Estimated by a model fitted to DFT

When diffusion of interstitial Ni in hafnium oxide (P21/c, no. 14) (monoclinic, singly positive) is calculated with surrogate r²SCAN, the migration barrier is 2.63 eV.